Estimates from a network trained on simulations.

formula & symmetry & theory & mh [m₀] \\
\hline
FrBaSb & P4/nmm & ML-r²SCAN+rVV10 & 0.95 \\